formula & symmetry & case & functional & remark & result \\
\hline
Ir1 Ru1 Se6 Ta1 & Cm & - & ML-r2SCAN+rVV10 & - & E_f -0.61 eV/atom \\
Rb2Sc6Se6S3 & P-31m & - & ML-DFT-r2SCAN & - & bulk modulus 45.9 GPa \\
Ti5Sn3/diamond (110) stack & - & - & ML-r2SCAN with HSE06 band edges & this method failed a lab check & n-type Schottky barrier height 4.29 eV \\
Bi3 K4 O12 Sb1 & R-3 & point defect Bi(K) & ML-r2SCAN with HSE06 band edges & further charges may be stable & ε(+1/0) − Ev 2.54 eV \\
C8 Cu4 K1 Rb3 & P-6c2 & - & ML-DFT-r2SCAN & - & me* 0.52 m_e \\
As1 Mg2 Pd6 & P-62m & - & ML-DFT-r2SCAN & - & bulk modulus 136 GPa \\
amorphous Ti56H44 oxynitride with 10% N & - & - & ML-DFT-r2SCAN & a learned potential made the glass & static dielectric constant ε0 22.4 \\
Mo3Si/GaAs (110) stack & - & - & ML-DFT-r2SCAN & - & interface energy 1.59 J/m2 \\
Al1 Cu2 Ga1 O4 & P-3m1 & point defect Si(Ga) & ML-DFT-HSE06 & further charges may be stable & ε(+1/0) − Ev 2.81 eV \\
ZnZrN2 & P3m1 & V on Zr's site & ML-r2SCAN with HSE06 band edges & further charges may be stable & ε(0/-1) − Ev 1.75 eV \\
Ca5ReGa6 & Cmmm & - & ML-DFT-r2SCAN & - & bare plasma frequency ωpl 3.76 eV \\
H5 Na2 Rh1 & Pnma & point defect Rh(i) & ML-r2SCAN with HSE06 band edges & further charges may be stable & ε(+1/0) − Ev 2.04 eV \\
Hf3Ca–Al2O3 interface, interfacial oxygen 7 nm⁻² & - & - & ML-DFT-r2SCAN & a learned potential made the glass & work of separation with slabs frozen at the interface geometry 2.43 J/m2 \\
Ca2 O4 Zr1 & P4122 & - & ML-DFT-r2SCAN & - & me* 1.00 m_e \\
Pnma NiSi(001) on P42/mnm SnO2(101) & - & - & ML-r2SCAN+rVV10 with HSE06 band edges & this method failed a lab check & n-type Schottky barrier height -0.18 eV \\
a-As0.15Se0.34S0.51 & - & - & ML-DFT-r2SCAN & a learned potential made the glass & static dielectric constant ε0 6.91 \\
NaTa0.5Sb0.5O3/CaZrO3 heterojunction (substrate: KTaO3(001)) & - & - & an ML model of a dielectric-dependent hybrid + SOC & this method failed a lab check & ΔEc (second layer relative to the first layer) 1.39 eV \\
Y4Bi7BBr4O16 & P4/mmm & at 300 K & ML-DFT-r2SCAN & - & lattice thermal conductivity κl in the absence of isotopic disorder 3.05 W/mK \\
Cs1 Li3 S4 Ti1 & R3m & - & ML-HSEsol & - & estimated band-gap energy 3.64 eV \\
TaNi2 (110) [I4/mmm] on Ta3N5 (001) [Cmcm] & - & - & ML-r2SCAN+rVV10 with HSE06 band edges & this method failed a lab check & n-type Schottky barrier height 0.23 eV \\
Mg (0001)/single-layer PtTe2 junction & - & - & ML-r2SCAN+rVV10 with HSE06 band edges & this method failed a lab check & n-type Schottky barrier height 0.85 eV \\
Lu2Th2UO10 & R-3m & (11-23) surface & ML-DFT-r2SCAN & - & E_vac − E_VBM 6.20 eV \\
ZrAl & I41/amd & (001) surface & ML-DFT-r2SCAN & - & work function 3.41 eV \\
Mo1 O12 Pr6 & R-3 & - & ML-DFT-r2SCAN & without LO-TO splitting & maximum zone-center phonon frequency (no LO-TO splitting) 735 cm^-1 \\